Crystal & Space group & Case & Theory & Result \\
\hline
YZrNbO6 & P-31c, no. 163 & - & ML-r2SCAN shifted to the HSE06 gap & refractive index at 589 nm (across c) 2.2 \\
Sc8Ni3Ag2Pd2Pt & P2/m, no. 10 & - & ML-r2SCAN & reflectance (450 nm) 34 % \\
InFeF6 & R-3, no. 148 & at T = 300 K & ML-r2SCAN & tunnelling percent of conductivity 7 \\
MgInGaAl & Pmmm, no. 47 & - & ML-r2SCAN & interband ε2 (2 eV) 26 \\
P-3m1 CaCd2Sb2(0001) on C2/m Ga2O3(100) & - & - & ML-r2SCAN+rVV10 & interface dipole 0.0 eV \\
MgBe2S3 & Cc, no. 9 & - & ML-r2SCAN & largest shear d 2.3 pC/N \\
Au6H7NAs & Pc & - & ML-HSE06 & predicted band gap with spin-orbit coupling 0.3 eV \\
Be4V3PtAu9 & P4/mmm, no. 123 & - & ML-r2SCAN & lowest plasmon 13 eV \\
Ba6Ga6Co3Rh3O26 & I4/m, no. 87 & - & ML-r2SCAN & mean field temperature 271 K \\
ScPd4Cu & F-43m, no. 216 & - & ML-r2SCAN & spin polarisation of current -1 % \\
Nb12Al7InAg4N4 & Fd-3m, no. 227 & - & ML-r2SCAN & interband ε2 (1.25 eV) 36 \\
La3YSb2 & Immm, no. 71 & - & ML-r2SCAN+rVV10 & sunlight absorbed by an opaque piece 53 % \\